Approximate values from a learned model for materials that may not exist:

Task: estimate the ML-r2SCAN+rVV10 result for the tin iridium oxide Sn2IrO7 [P2/c].
Answer: density of states at the Fermi energy 0.092 per eV per atom

Task: estimate the ML-r2SCAN result for the Y-Li-Cu compound YLi9Cu2 [I41/amd].
Answer: density of states at the Fermi energy 0.492 per eV per atom

Q: What does ML-r2SCAN+rVV10 give for the La-Bi compound LaBi2 [Ibam]?
A: The density of states at the Fermi energy is 0.455 per eV per atom.

Q: What does ML-r2SCAN give for Hf4Mn12SbP6 [P63mc]?
A: The density of states at the Fermi energy is 0.467 per eV per atom.